Machine-learning estimates, not calculations

Task: estimate the estimated HSE06 result for Ga on F's site next to Y on Ca's site in CaF2 in Fm-3m.
Answer: E_bind for (Ga_F-Y_Ca)^× formed from Ga_F′ + Y_Ca^• (positive = bound) 1.15 eV

Task: estimate the ML-predicted HSE06 result for the (Si_Ga–Al_In) defect complex in InGaZnO4 (IGZO) in P2/m (alloy in an ordered configuration).
Answer: E_bind for neutral defects (positive = bound) 0.02 eV

Task: estimate the ML-estimated HSE06 result for the (v_Ge–Mo_Ge) defect complex in tetragonal germanium oxide.
Answer: E_bind for (Mo_Ge-v_Ge)′′ formed from Mo_Ge^•• + v_Ge′′′′ (positive = bound) 4.13 eV

Task: estimate the ML-estimated HSE06 result for As on Hf's site next to interstitial Cu in monoclinic HfO2 in P21/c (remark: shallow levels aren't counted).
Answer: (0/2-) defect level above the top of the valence band 4.48 eV

Task: estimate the surrogate HSE06 result for C on O's site next to interstitial N in β-Ga2O3 in C2/m.
Answer: E_bind for (C_O-N_i)′ formed from C_O^× + N_i′ (positive = bound) 1.28 eV

Task: estimate the ML-HSE06 result for the (Pt_Ge–P_Si) defect complex in zinc-blende Si0.5Ge0.5 (alloy in an ordered configuration).
Answer: E_bind for (P_Si-Pt_Ge)′ formed from P_Si^• + Pt_Ge′′ (positive = bound) 1.05 eV

Q: What does ML-predicted r2SCAN give for Pt_i migration in cuprite dicopper oxide in Pn-3m (charge state +2)?
A: The migration barrier is 1.17 eV.

Task: estimate the ML-estimated HSE06 result for the (v_O–S_O) defect complex in corundum (aluminium oxide).
Answer: E_bind for (S_O-v_O)^•• formed from S_O^× + v_O^•• (positive = bound) 1.06 eV

Task: estimate the surrogate HSE06 result for the (Hf_B–Hf_B) defect complex in h-boron nitride.
Answer: E_bind for (Hf_B-Hf_B)^•• formed from Hf_B^• + Hf_B^• (positive = bound) -0.39 eV

Q: What does surrogate HSE06 give for Na on Cd's site next to interstitial Ni in zinc-blende CdTe in F-43m?
A: The E_bind for (Na_Cd-Ni_i)^× formed from Na_Cd′ + Ni_i^• (positive = bound) is 0.53 eV.

Q: What does estimated HSE06 give for a pair made of the Co interstitial and a substitutional vanadium atom in Si (silicon)?
A: The E_bind for neutral defects (positive = bound) is 1.04 eV.

Task: estimate the surrogate HSE06 result for the (Na_i–P_C) defect complex in C (carbon) in Fd-3m.
Answer: E_bind for Fermi energy at the conduction band edge (positive = bound) 1.75 eV

Task: estimate the estimated HSE06 result for the (Fe_i–v_Si) defect complex in Si2N2O (disilicon dinitride oxide) in Cmc21.
Answer: E_bind for neutral defects (positive = bound) 5.04 eV

Task: estimate the surrogate r2SCAN result for Sb_i migration in zinc-blende ZnS in F-43m (charge state 0).
Answer: migration barrier 0.73 eV

Task: estimate the ML-predicted HSE06 result for interstitial Li next to interstitial N in 4H-SiC in P63mc (remark: shallow levels aren't counted).
Answer: (2+/1+) defect level above the top of the valence band 0.34 eV

Task: estimate the ML-estimated HSE06 result for the (Re_Al–As_N) defect complex in AlN (aluminum nitride).
Answer: E_bind for (As_N-Re_Al)′ formed from As_N^× + Re_Al′ (positive = bound) 0.88 eV

Q: What does ML-predicted HSE06 give for Cl on O's site next to S on O's site in monoclinic ZrO2 in P21/c (remark: shallow levels aren't counted)?
A: The (7+/5+) defect level above the top of the valence band is 0.83 eV.

Q: What does estimated r2SCAN give for Si-vacancy-assisted migration of Si-site Mo in fluorite-type nickel disilicide in Fm-3m?
A: The migration barrier is 1.85 eV.

Task: estimate the ML-predicted HSE06 result for the (Te_O–C_O) defect complex in MgO (magnesia) (remark: shallow levels aren't counted).
Answer: (1+/0) defect level above the top of the valence band 2.64 eV

Q: What does estimated HSE06 give for C on As's site next to Nb on Al's site in zinc-blende AlAs in F-43m?
A: The E_bind for neutral defects (positive = bound) is 1.69 eV.

Task: estimate the surrogate r2SCAN result for B_i migration in bulk 2H-tungsten diselenide in P63/mmc (charge state +1).
Answer: migration barrier 1.11 eV

Task: estimate the estimated HSE06 result for the (v_Si–La_Zr) defect complex in ZrSiO4 (zirconium orthosilicate) in I41/amd.
Answer: E_bind for (La_Zr-v_Si)^• formed from La_Zr^• + v_Si^× (positive = bound) 1.83 eV

Task: estimate the ML-predicted r2SCAN result for O-vacancy-assisted migration of O-site F in wurtzite beryllia in P63mc (charge state +3).
Answer: migration barrier 2.03 eV

Q: What does ML-estimated HSE06 give for vanadium migration by the interstitial mechanism in LaAlO3 in R-3c (rhombohedral, charge +5)?
A: The migration barrier is 2.64 eV.